Surrogate-model predictions

monoclinic Sr2Ru3O10(10-1)/orthorhombic chrome carbide (100) / ML-estimated r2SCAN+rVV10 / ideal work of separation: 5.24 J/m2
cubic germanium telluride (110)/α-Ge3N4(10-10) / ML-estimated r2SCAN+rVV10 / ideal work of separation: 1.8 J/m2
Pm-3m BaZrO3(100) on I4/mmm Ba2ZrO4(001) / ML-estimated r2SCAN+rVV10 / ideal work of separation: 2.73 J/m2
full-Heusler Co2FeAl(111)/cubic CoGa(110) / ML-estimated r2SCAN+rVV10 / ideal work of separation: 3.37 J/m2
hexagonal NbAu2(10-10)/CsCl-type HoMg(100) / ML-estimated r2SCAN+rVV10 / ideal work of separation: 3.75 J/m2
CuZn(110)/ruthenium diboride (110) (ruthenium diboride structure) interface / ML-estimated r2SCAN+rVV10 (remark: this method has passed no lab check, and failed one on pairs that react) / ideal work of separation: 3 J/m2
cubic rhodium silicide (111)/α-Li2O(111) / ML-estimated r2SCAN+rVV10 (remark: this method failed a lab check: work of separation) / ideal work of separation: 1.29 J/m2
Fm-3m Al(111) on Pnnm Zr2Se(010) / ML-estimated r2SCAN+rVV10 / ideal work of separation: 2.34 J/m2
P4/mbm Mo3B2(201) on Pm-3m SmRh(110) / ML-estimated r2SCAN+rVV10 / ideal work of separation: 3.57 J/m2
chromium(110)/silicon carbide (10−10) (4H structure) interface / ML-estimated r2SCAN+rVV10 (remark: this method failed its lab check) / ideal work of separation: 3.45 J/m2
tetragonal Na2HgO2(001)/hexagonal lead iodide (0001) [4H polytype] / ML-estimated r2SCAN+rVV10 / ideal work of separation: 0.2 J/m2
tetragonal ditungsten boride (211)/cubic iron(110) / ML-estimated r2SCAN+rVV10 / ideal work of separation: 5.64 J/m2